According to ML-r²SCAN, a solid solution of tungsten in aluminum at a temperature of 750 K has a ΔG_seg at grain boundaries of -0.3 eV.
At the ML-r2SCAN+rVV10 level, two-layer ZrTaS4 (remark: this method failed a lab check) shows an energy per unit area required to separate the layers of 0.32 J/m².
At the ML-r2SCAN+rVV10 with HSE06 band edges level, LaScO3(010) with a Cu(111) overlayer shows an electron barrier height of 3.3 eV.
At the ML-HSE06 level, CaAlSiO4F (space group C2/c) shows an estimated band gap E_g of 7.4 eV.